Machine-learning estimates, not calculations

Compound	Theory	Separation work [J/m^2]
tetragonal BaNb$_{4}$O$_{6}$(001)/cubic YB$_{12}$(110) stack	estimated r2SCAN+rVV10	1.58
tetragonal HfSiS(001)/orthorhombic CuSe$_{2}$(101) stack	estimated r2SCAN+rVV10	0.3